Surrogate-model predictions

We ran surrogate r2SCAN on vacancy-mediated manganese diffusion in SiC (P63mc) (4H, on C's site, paired with a vacancy of C, charge -1) and found that its rate-limiting migration barrier is 4.26 eV.